A fitted model's guesses for real and hypothetical materials (not calculations):

ML-r2SCAN+rVV10 with HSE06 band edges run on polar orthorhombic ZrO2(110)/monoclinic BiSe2(100) interface finished: valence band offset of ZrO2 with respect to BiSe2 = -2.52 eV
ML-r2SCAN+rVV10 run on non-crystalline (HfO2)0.64(TiO2)0.32(ZrO2)0.04 (remark: a learned potential made the glass) finished: energy of formation ΔE_f = -3.60 eV atom⁻¹
ML-r2SCAN+rVV10 run on rhombohedral GeSb2Te4(0001) deposited on cubic Cu3TaSe4(100) (remark: this method failed a lab check) finished: work of separation = 0.54 J/m^2
ML-r2SCAN+rVV10 on a learned potential's paths run on TaNb2W2 [I4/mmm], Nb migration by the vacancy mechanism, path: the easiest finished: migration energy = 1.30 eV